Estimated by a model fitted to DFT

Crystal; Space group; Case; Method; Result
beta-gallium sesquioxide; C2/m; Zr incorporated on the Ga sublattice adjacent to interstitial Ni; estimated HSE; Eb (energy cost of separating the pair) for (Zr_Ga–Ni_i)²⁺ formed from Zr_Ga⁺ + Ni_i⁺ -0.5 eV
alpha-aluminum(III) oxide; -; Lu incorporated on the Al sublattice adjacent to Si incorporated on the Al sublattice; ML-estimated HSE; Eb (energy cost of separating the pair) for (Lu_Al–Si_Al)⁻ formed from Lu_Al⁰ + Si_Al⁻ 0.92 eV